Approximate values: calculated results with some random noise added.

[approximate r²SCAN] The transition level ε(0/−2) measured from the VBM for interstitial O in beta-Ga2O3 (C2/m) is about 2.25 eV.
For the transition level ε(+2/+1) measured from the VBM for Ti incorporated on the Al sublattice adjacent to Ge incorporated on the Al sublattice in α-Al$_{2}$O$_{3}$, the approximate PBE0 value is about 3.47 eV.
Note on Mg incorporated on the B sublattice in c-BN: transition level ε(+1/0) measured from the VBM with approximate PBE0 is about 0.50 eV.
In approximate HSE06, the transition level ε(0/−2) measured from the VBM associated with N on O's site next to interstitial H in cubic Sc2O3 (Ia-3) is 4.9 eV.
For the transition level ε(+4/+2) measured from the VBM of S incorporated on the O sublattice adjacent to C incorporated on the O sublattice in monoclinic HfO$_{2}$ (remark: C_O–S_O(+4) may not be converged; a level of C_O–S_O may be missing), approximate PBE0 yields about 2.6 eV.
For C on Al's site next to C on Al's site in alpha-Al2O3 (R-3c) (remark: C_Al–C_Al(-4) may not be converged), we find the approximate HSE06 transition level ε(−2/−4) measured from the VBM to be about 5.55 eV.
Result for Ta incorporated on the Hf sublattice adjacent to Ga incorporated on the Hf sublattice in ordered Hf$_{0.5}$Zr$_{0.5}$O$_{2}$ (Pc, No. 7, an ordered alloy), approximate r²SCAN level, transition level ε(+1/0) measured from the VBM: about -0.43 eV.
The approximate r²SCAN data give the transition level ε(+3/+2) measured from the VBM for C incorporated on the Al sublattice adjacent to C incorporated on the Al sublattice in alpha-Al$_{2}$O$_{3}$ (R$\bar{3}$c, No. 167) as about -0.2 eV.
In the case of Y incorporated on the Hf sublattice in ferroelectric orthorhombic HfO$_{2}$ (remark: the host may rearrange around Y_Hf(+1)), the transition level ε(+1/0) measured from the VBM from approximate r²SCAN is about -0.04 eV.
Result for a H interstitial defect adjacent to As incorporated on the N sublattice in hexagonal GaN, approximate r²SCAN level, transition level ε(+1/−1) measured from the VBM: about 1.8 eV.
The predicted acceptor ionization energy (0/−1) for a Mg substitutional adjacent to an Al substitutional in C (Fd$\bar{3}$m, No. 227), using approximate HSE06, is 1.56 eV.
For a Zn-on-Ga antisite defect adjacent to Hf incorporated on the In sublattice in Ga1 In1 O4 Zn1 (P2/m, No. 10, an ordered alloy), the approximate HSE06 transition level ε(+1/0) measured from the VBM is 0.49 eV.
